Surrogate-model predictions

| Formula | Theory | Remark | Work of separation [J/m²] |
|---|---|---|---|
| Pt(001) in contact with Ti$_{2}$N(101) | surrogate r2SCAN+rVV10 | this method has passed no lab check, and failed one on pairs that react | 4.68 |
| orthorhombic Cr$_{3}$C$_{2}$(001) on tetragonal Li$_{2}$CN$_{2}$(101) | surrogate r2SCAN+rVV10 | this method failed a lab check: work of separation | 0.73 |
| Pm-3m LaMg(110) on Pnnm RuAs2(001) | surrogate r2SCAN+rVV10 | this method failed a lab check: work of separation | 3.11 |
| orthorhombic Y$_{3}$Ge$_{4}$(001) on rhombohedral LaCuO$_{2}$(11$\bar{2}$0) | surrogate r2SCAN+rVV10 | this method failed a lab check: work of separation | 1.26 |